Estimated by a model fitted to DFT

## TiO<sub>2</sub> (100) (P4<sub>2</sub>/mnm) with a δ-NbN (100) overlayer
ML-estimated r2SCAN+rVV10 results
remark: this method failed a lab check: work of separation
work of separation: 1.4 J m⁻²

## orthorhombic FeP<sub>2</sub> (101) with a cubic CoAl (100) overlayer
ML-estimated r2SCAN+rVV10 results
remark: this method failed a lab check: work of separation
work of separation: 5.1 J m⁻²

## P4/mbm Mo3B2(100) on P63/mmc NiSb(10-11)
ML-estimated r2SCAN+rVV10 results
work of separation: 3.7 J m⁻²

## I4/mcm W5Si3(110) on I4/mcm Fe2B(101)
ML-estimated r2SCAN+rVV10 results
work of separation: 4.9 J m⁻²

## I-4 Zr3Te(100) on Pa-3 CuS2(100)
ML-estimated r2SCAN+rVV10 results
work of separation: 4.1 J m⁻²

## monoclinic AlNbO<sub>4</sub> (001) with a hexagonal YB<sub>2</sub> (10-11) overlayer
ML-estimated r2SCAN+rVV10 results
remark: this method failed a lab check: work of separation
work of separation: 1.2 J m⁻²

## orthorhombic TlF (100) with a tetragonal Bi<sub>2</sub>O<sub>2</sub>Se (112) overlayer
ML-estimated r2SCAN+rVV10 results
work of separation: 0.3 J m⁻²

## rhombohedral Ni<sub>3</sub>C (11-23) with a hexagonal YB<sub>2</sub> (10-11) overlayer
ML-estimated r2SCAN+rVV10 results
work of separation: 3.6 J m⁻²

## rhombohedral MgCN<sub>2</sub> (01-12) with a monoclinic Nb<sub>2</sub>O<sub>5</sub> (001) overlayer
ML-estimated r2SCAN+rVV10 results
work of separation: 0.6 J m⁻²

## L12 HfIr<sub>3</sub> (111) with a rock-salt ErAs (100) overlayer
ML-estimated r2SCAN+rVV10 results
work of separation: 2.8 J m⁻²

## orthorhombic ScAlO<sub>3</sub> (001) with a marcasite-type CuSe<sub>2</sub> (010) overlayer
ML-estimated r2SCAN+rVV10 results
remark: this method failed a lab check: work of separation
work of separation: 0.9 J m⁻²

## Pm-3m BaNbO3(100) on P63/mmc C(0001)
ML-estimated r2SCAN+rVV10 results
work of separation: 1 J m⁻²

## P63/mmc RhTe(10-10) on P4/nmm LaOCl(001)
ML-estimated r2SCAN+rVV10 results
remark: this method failed a lab check: work of separation
work of separation: 0.2 J m⁻²

## tetragonal GeO<sub>2</sub> (110) with a C15 NdMg<sub>2</sub> (110) overlayer
ML-estimated r2SCAN+rVV10 results
remark: this method failed a lab check: work of separation
work of separation: 2.7 J m⁻²

## P63/mmc Mo2GaC(0001) on Cmcm SrSn(111)
ML-estimated r2SCAN+rVV10 results
work of separation: 2.6 J m⁻²

## cubic TiC (100) with a hexagonal Nb<sub>2</sub>GaC (0001) overlayer
ML-estimated r2SCAN+rVV10 results
work of separation: 4.2 J m⁻²

## orthorhombic Au<sub>2</sub>O<sub>3</sub> (110) with a rhombohedral Ni<sub>3</sub>S<sub>2</sub> (10-11) overlayer
ML-estimated r2SCAN+rVV10 results
remark: this method failed a lab check: work of separation
work of separation: 2.3 J m⁻²

## cubic Na<sub>2</sub>Se (110) with a cubic LaAlO<sub>3</sub> (110) overlayer
ML-estimated r2SCAN+rVV10 results
work of separation: 0.8 J m⁻²

## Fm-3m Pd(100) on I4/mmm Hf3Te2(001)
ML-estimated r2SCAN+rVV10 results
work of separation: 1.7 J m⁻²